| compound | space group | method | direct absorption edge (α = 1 μm⁻¹) [eV] |
|---|---|---|---|
| CsCd₂GaO₄ | I-42m, No. 121 | ML-r²SCAN shifted to the HSE06 gap | 2.65 |
| C₁₀H₁₀Cl₂O₂ | Cc, No. 9 | ML-r²SCAN+rVV10 shifted to the HSE06 gap | 4.63 |
| C₁₂H₁₂Na₂O₁₄K₂ | P-1, No. 2 | ML-r²SCAN+rVV10 shifted to the HSE06 gap | 6.50 |
| NaCaH3 | P21/c | ML-r²SCAN shifted to the HSE06 gap | 4.66 |
| Be3P2 | P212121 | ML-r²SCAN shifted to the HSE06 gap | 2.51 |
| CsBCl4 | P-421c | ML-r²SCAN shifted to the HSE06 gap + SOC | 7.10 |
| sodium tribromide | P-1, No. 2 | ML-r²SCAN+U+rVV10 shifted to the HSE06 gap | 2.92 |
| Rb₂AgAuS₂ | C2/m, No. 12 | ML-r²SCAN+rVV10 shifted to the HSE06 gap | 3.36 |